Formula, Symmetry, Theory, Absorption coefficient at 589 nm from direct transitions [per μm]
MgLaTlBr6, "Imma, orthorhombic", ML-r2SCAN+rVV10 shifted to the HSE06 gap, 0.0
Sr5LiGe3WN9, R-3, ML-r2SCAN+rVV10 shifted to the HSE06 gap, 1.7
Ta2SrPbO8, "P-3m1, trigonal", ML-r2SCAN shifted to the HSE06 gap, 0.0
RbAgOsCl6, P312, ML-r2SCAN+U+rVV10 shifted to the HSE06 gap, 2.2